Properties predicted by machine learning for materials that may not exist

[ML-r2SCAN] MgInO (space group I-4m2, tetragonal): formation energy = -1.7 eV atom⁻¹